{"formula": "Ba(110) on top of WSi2(001)", "xc": "ML-r2SCAN+rVV10", "remark": "this method failed a lab check", "work of separation [J/m²]": 2.16}
{"formula": "Cu(001) on top of Mg2SiO4(100)", "xc": "ML-r2SCAN+rVV10", "remark": "this method failed a lab check", "work of separation [J/m²]": 0.97}